Machine-learning estimates, not calculations

Compound; Method; Remark; Result
CoAl(110) on MgGa2O4(001) (spinel structure); surrogate r2SCAN+rVV10; this method failed a lab check: a work of adhesion's change between two substrates; separation work 0.94 J/m^2
Cs2PtC2(10-10) [P-3m1] on La2O2S(01-11) [P-3m1]; surrogate r2SCAN+rVV10; -; ideal work of separation (W_sep) 0.24 J/m^2
Pt3Ge(112) [I4/mcm] on ZrW2(110) [Fd-3m]; surrogate r2SCAN+rVV10; -; ideal work of separation (W_sep) 5.9 J/m^2
CuS(0001) [P63/mmc] on HgCdTe2(001) [P-4m2] [zincblende (100)]; surrogate r2SCAN+rVV10; this method failed a lab check: work of separation; ideal work of separation (W_sep) 0.52 J/m^2